brownmillerite-type Sr₂Fe₂O₅ [Ima2], (011) face / an ML model of the study of adsorption in HSE06 (starting from r2SCAN's structures) / energy of adsorption of CO from the Heyd–Scuseria–Ernzerhof (HSE06) functional -0.9 eV
interface of lead metastannate with CaZrₓTi₁₋ₓO₃ (x = 0.5) grown on SrTiO₃(001) / an ML model of a dielectric-dependent hybrid+SOC (remark: this method failed a lab check) / conduction band discontinuity ΔEc (positive if higher in CaZr₀.₅Ti₀.₅O₃) 0.8 eV
hafnium nitride (001)–tin(100) interface / ML-r2SCAN+rVV10 (remark: this method failed a lab check) / interfacial work of separation 1.8 J m-2
Pd [P6₃/mmc], isolated Au impurity / ML-r2SCAN / heat of solution with respect to the pure elemental solute -0.1 eV